orthorhombic Ir-Ni-Pt compound IrNi$_{3}$Pt$_{2}$ [Pmc2$_{1}$, No. 26] by ML-r2SCAN meta-GGA -> bulk modulus 245 GPa